monoclinic BaMoF6 [No. 12]; ML-r2SCAN+U shifted to the HSE06 gap; photovoltaic efficiency limit of a 0.5 μm film from direct optical transitions 1 %